## NiAg3Te16Rh4 in P3m1
ML-hybrid DFT (HSE06) results
estimated E<sub>gap</sub>: 0.00 eV

## interface between Sn(100) and ZnO(10−10) (wurtzite type)
ML-r2SCAN+rVV10 with HSE06 band edges results
n-type Schottky barrier: -0.17 eV